{"compound": "Tm4Se3S3", "space_group": "I213, no. 199", "system": "Se–Tm exchange defect, charge: 0", "method": "ML-r2SCAN", "energy to exchange two nearby atoms [eV]": 6.81}
{"compound": "NaTa3O8", "space_group": "P21/c", "system": "Na and Ta on each other's sites, charge: 0", "method": "ML-r2SCAN", "energy to exchange two nearby atoms [eV]": 3.11}
{"compound": "Ru6Mo6Co7Sc14", "space_group": "P-6m2", "system": "(Co_Mo + Mo_Co) defect complex, charge: 0", "method": "ML-r2SCAN", "energy to exchange two nearby atoms [eV]": 0.26}
{"compound": "manganese pyrovanadate (Mn2V2O7)", "space_group": "I2_12_12_1", "system": "interchange of one Mn atom and one V atom, charge: 0", "method": "ML-r2SCAN+U", "energy to exchange two nearby atoms [eV]": 1.49}
{"compound": "GaAs", "space_group": "F-43m", "system": "Ga and As on each other's sites, charge: 0", "method": "ML-r2SCAN", "energy to exchange two nearby atoms [eV]": 2.27}
{"compound": "In8RhPu2", "space_group": "P4/mmm", "system": "(In_Rh + Rh_In) defect complex, charge: 0", "method": "ML-r2SCAN", "energy to exchange two nearby atoms [eV]": 1.99}
{"compound": "Sr2PdAl3", "space_group": "P63/mmc", "system": "Pd and Sr on each other's sites, charge: 0", "method": "ML-r2SCAN", "energy to exchange two nearby atoms [eV]": 2.38}
{"compound": "Rh2SrO4", "space_group": "Pnma", "system": "(Sr_Rh + Rh_Sr) defect complex, charge: 0", "method": "ML-r2SCAN", "energy to exchange two nearby atoms [eV]": 4.09}
{"compound": "Ir3Zn", "space_group": "Pmmn", "system": "Zn and Ir on each other's sites, charge: 0", "method": "ML-r2SCAN", "energy to exchange two nearby atoms [eV]": 0.36}
{"compound": "BiLu2O2", "space_group": "I4/mmm", "system": "(Bi_Lu + Lu_Bi) defect complex, charge: 0", "method": "ML-r2SCAN", "energy to exchange two nearby atoms [eV]": 7.87}
{"compound": "SrWO4", "space_group": "I41/a", "system": "Sr and W on each other's sites, charge: 0", "method": "ML-r2SCAN", "energy to exchange two nearby atoms [eV]": 6.55}
{"compound": "Cu10In7", "space_group": "C2/m", "system": "Cu and In on each other's sites, charge: 0", "method": "ML-r2SCAN", "energy to exchange two nearby atoms [eV]": 0.77}
{"compound": "Nb4GaGe", "space_group": "P4/mcc", "system": "Nb and Ge on each other's sites, charge: 0", "method": "ML-r2SCAN", "energy to exchange two nearby atoms [eV]": 2.30}
{"compound": "Bi2CaF8", "space_group": "P-1", "system": "(Ca_Bi + Bi_Ca) defect complex, charge: 0", "method": "ML-r2SCAN+rVV10", "energy to exchange two nearby atoms [eV]": 0.58}
{"compound": "C14H16N10O8S2", "space_group": "P-1", "system": "C and N on each other's sites, charge: 0", "method": "ML-r2SCAN", "energy to exchange two nearby atoms [eV]": 0.69}
{"compound": "CrVAs2", "space_group": "Pmc2_1", "system": "interchange of one V atom and one As atom, charge: 0", "method": "ML-r2SCAN", "energy to exchange two nearby atoms [eV]": 4.09}
{"compound": "PbSnCd2ZnS5", "space_group": "P2_1/c", "system": "(Sn_Pb + Pb_Sn) defect complex, charge: 0", "method": "ML-r2SCAN+rVV10", "energy to exchange two nearby atoms [eV]": -0.05}
{"compound": "thortveitite-type indium disilicate", "system": "(In_Si + Si_In) defect complex, charge: 0", "method": "ML-r2SCAN", "energy to exchange two nearby atoms [eV]": 4.39}
{"compound": "lead metasilicate (PbSiO3)", "space_group": "Pbam", "system": "(Pb_Si + Si_Pb) defect complex, charge: 0", "method": "ML-r2SCAN", "energy to exchange two nearby atoms [eV]": 3.61}
{"compound": "ordered Al0.5Ga0.5Pd2", "space_group": "Pnma", "system": "(Ga_Pd + Pd_Ga) defect complex, charge: 0", "method": "ML-r2SCAN", "energy to exchange two nearby atoms [eV]": 1.32}
{"compound": "arsenic telluride (As2Te3)", "space_group": "C2/m", "system": "(As_Te + Te_As) defect complex, charge: 0", "method": "ML-r2SCAN+rVV10", "energy to exchange two nearby atoms [eV]": 0.63}
{"compound": "ordered Sr0.5Ca0.5O", "space_group": "Pnma", "system": "(Sr_Ca + Ca_Sr) defect complex, charge: 0", "method": "ML-r2SCAN", "energy to exchange two nearby atoms [eV]": 0.58}
{"compound": "MnNb8Al2GaMo6", "space_group": "P4mm", "system": "Mn and Mo on each other's sites, charge: 0", "method": "ML-r2SCAN", "energy to exchange two nearby atoms [eV]": -0.25}
{"compound": "Lu2Ge2Se7", "space_group": "P4_12_12", "system": "(Ge_Lu + Lu_Ge) defect complex, charge: 0", "method": "ML-r2SCAN", "energy to exchange two nearby atoms [eV]": 1.69}
{"compound": "Tc3Bi3O11", "space_group": "P-4m2", "system": "(Bi_Tc + Tc_Bi) defect complex, charge: 0", "method": "ML-r2SCAN", "energy to exchange two nearby atoms [eV]": 2.61}
{"compound": "Ni5Mn4TiS12", "space_group": "C2/m", "system": "(Ni_Mn + Mn_Ni) defect complex, charge: 0", "method": "ML-r2SCAN", "energy to exchange two nearby atoms [eV]": 0.15}
{"compound": "YIrSn", "space_group": "Pnma", "system": "Ir and Sn on each other's sites, charge: 0", "method": "ML-r2SCAN", "energy to exchange two nearby atoms [eV]": 2.06}
{"compound": "PdYGe", "space_group": "P-62m", "system": "(Ge_Pd + Pd_Ge) defect complex, charge: 0", "method": "ML-r2SCAN", "energy to exchange two nearby atoms [eV]": 1.26}
{"compound": "CdS2", "space_group": "Pnnm", "system": "(Cd_S + S_Cd) defect complex, charge: 0", "method": "ML-r2SCAN", "energy to exchange two nearby atoms [eV]": 3.37}
{"compound": "Ga2PdSr", "space_group": "Cmcm", "system": "(Ga_Pd + Pd_Ga) defect complex, charge: 0", "method": "ML-r2SCAN", "energy to exchange two nearby atoms [eV]": 0.76}
{"compound": "Ru8HfSi7", "space_group": "R3", "system": "(Si_Hf + Hf_Si) defect complex, charge: 0", "method": "ML-r2SCAN", "energy to exchange two nearby atoms [eV]": 2.02}
{"compound": "dinickel germanide (Ni2Ge)", "space_group": "Pnma", "system": "(Ge_Ni + Ni_Ge) defect complex, charge: 0", "method": "ML-r2SCAN", "energy to exchange two nearby atoms [eV]": 2.18}